Machine-learning estimates (not calculations)

## BaSr3Nd4Gd2Cl2O12 (space group P2_1/c), at 300 K
ML-r²SCAN results
lattice thermal conductivity: 1.79 W/(m K)

## BeCl2 (space group Ibam), at 300 K
ML-r2SCAN+rVV10 results
lattice thermal conductivity: 5.1 W/(m K)

## CsNiH3 (space group P6_3/mmc), at 300 K
ML-r2SCAN+U+rVV10 results
lattice thermal conductivity: 8.0 W/(m K)

## SrThSeO6 (space group P312), at 300 K
ML-r²SCAN results
lattice thermal conductivity: 4.5 W/(m K)

## CuMg30AlZr32 (space group P4/mmm), at 300 K
ML-r²SCAN results
lattice thermal conductivity: 3.60 W/(m K)

## W2OS3 (space group Pm), at 300 K
ML-r2SCAN+rVV10 results
lattice thermal conductivity: 57 W/(m K)

## NiVAsO6 (space group P-31c), at 300 K
ML-r²SCAN results
lattice thermal conductivity: 7.8 W/(m K)

## Ag2SiTeO6 (space group Cm), at 300 K
ML-r²SCAN results
lattice thermal conductivity: 1.70 W/(m K)

## RbPdIO6 (space group P312), at 300 K
ML-r²SCAN results
lattice thermal conductivity: 6.6 W/(m K)

## AlCrS3 (space group Pnma), at 300 K
ML-r²SCAN results
lattice thermal conductivity: 23.3 W/(m K)

## Sc8Mn7Al8CoTe32 (space group Amm2), at 300 K
ML-r²SCAN results
lattice thermal conductivity: 1.67 W/(m K)

## K2TiN2 (space group Ibam), at 300 K
ML-r²SCAN results
lattice thermal conductivity: 4.8 W/(m K)

## CoPS (space group Pmn2_1), at 300 K
ML-r²SCAN results
lattice thermal conductivity: 56 W/(m K)

## Mg(BH4)2 (space group P42nm), at 300 K
ML-r²SCAN results
lattice thermal conductivity: 3.8 W/(m K)

## Ca3In4O9 (space group Cmm2), at 300 K
ML-r2SCAN+U results
lattice thermal conductivity: 2.38 W/(m K)

## NbCoSn (space group F-43m), at 300 K
ML-r²SCAN results
lattice thermal conductivity: 23.3 W/(m K)

## RaTa2S6 (space group P4/n), at 300 K
ML-r²SCAN results
lattice thermal conductivity: 1.30 W/(m K)

## Ca5Al6O14 (space group Pmc2_1), at 300 K
ML-r²SCAN results
lattice thermal conductivity: 2.58 W/(m K)

## Ba2HgAuIBr6 (space group P2_1/c), at 300 K
ML-r2SCAN+rVV10 results
lattice thermal conductivity: 0.37 W/(m K)

## Sr3Mg2O5 (space group Immm), at 300 K
ML-r2SCAN+U results
lattice thermal conductivity: 5.4 W/(m K)

## SrWSe4 (space group P2/c), at 300 K
ML-r²SCAN results
lattice thermal conductivity: 0.70 W/(m K)

## Sr2Ni(SO3)3 (space group P-1), at 300 K
ML-r2SCAN+U results
lattice thermal conductivity: 1.30 W/(m K)

## LuMgO(AsO4) (space group P-1), at 300 K
ML-r²SCAN results
lattice thermal conductivity: 4.8 W/(m K)

## Na2MgMoO4 (space group Pmn2_1), at 300 K
ML-r2SCAN+U results
lattice thermal conductivity: 9.0 W/(m K)